Properties predicted by machine learning for real and hypothetical materials (not simulated directly):

Q: What does ML-DFT (r2SCAN) give for yttrium in aluminum at 450 K?
A: The free energy of segregation to grain boundaries is -0.95 eV.

Task: estimate the ML-DFT (r2SCAN) result for lithium in iridium at 650 K.
Answer: free energy of segregation to grain boundaries -0.36 eV

Task: estimate the ML-DFT (r2SCAN) result for Sr-doped hcp-Co at 400 K.
Answer: free energy of segregation to grain boundaries -1.87 eV

Task: estimate the ML-DFT (r2SCAN) result for niobium in aluminum at 550 K.
Answer: free energy of segregation to grain boundaries -0.38 eV

Task: estimate the ML-DFT (r2SCAN) result for aluminum in rhodium at 900 K.
Answer: free energy of segregation to grain boundaries -0.16 eV

Q: What does ML-DFT (r2SCAN) give for Sr in Ag at 500 K?
A: The free energy of segregation to grain boundaries is -0.94 eV.

Task: estimate the ML-DFT (r2SCAN) result for H in Co at 500 K.
Answer: free energy of segregation to grain boundaries -0.23 eV

Q: What does ML-DFT (r2SCAN) give for lithium in cobalt at 550 K?
A: The free energy of segregation to grain boundaries is -0.24 eV.

Q: What does ML-DFT (r2SCAN) give for thallium in cobalt at 450 K?
A: The free energy of segregation to grain boundaries is -0.94 eV.

Q: What does ML-DFT (r2SCAN) give for Ga in Cu at 900 K?
A: The free energy of segregation to grain boundaries is -0.22 eV.

Q: What does ML-DFT (r2SCAN) give for bismuth in copper at 500 K?
A: The free energy of segregation to grain boundaries is -1.04 eV.

Task: estimate the ML-DFT (r2SCAN) result for ruthenium in cobalt at 900 K.
Answer: free energy of segregation to grain boundaries -0.23 eV

Task: estimate the ML-DFT (r2SCAN) result for Ru-doped hcp-Co at 650 K.
Answer: free energy of segregation to grain boundaries -0.20 eV

Q: What does ML-DFT (r2SCAN) give for zirconium in silver at 900 K?
A: The free energy of segregation to grain boundaries is -0.12 eV.

Q: What does ML-DFT (r2SCAN) give for Sn in Ag at 750 K?
A: The free energy of segregation to grain boundaries is -0.13 eV.

Task: estimate the ML-DFT (r2SCAN) result for Re in Cu at 750 K.
Answer: free energy of segregation to grain boundaries -0.26 eV

Task: estimate the ML-DFT (r2SCAN) result for I-doped hcp-Co at 850 K.
Answer: free energy of segregation to grain boundaries -1.13 eV

Task: estimate the ML-DFT (r2SCAN) result for fluorine in copper at 700 K.
Answer: free energy of segregation to grain boundaries -0.92 eV

Task: estimate the ML-DFT (r2SCAN) result for sulfur in tungsten at 800 K.
Answer: free energy of segregation to grain boundaries -2.89 eV

Q: What does ML-DFT (r2SCAN) give for zirconium in nickel at 500 K?
A: The free energy of segregation to grain boundaries is -1.15 eV.

Q: What does ML-DFT (r2SCAN) give for beryllium in molybdenum at 650 K?
A: The free energy of segregation to grain boundaries is -1.35 eV.

Task: estimate the ML-DFT (r2SCAN) result for platinum in titanium at 750 K.
Answer: free energy of segregation to grain boundaries -0.42 eV

Q: What does ML-DFT (r2SCAN) give for hydrogen in cobalt at 550 K?
A: The free energy of segregation to grain boundaries is -0.22 eV.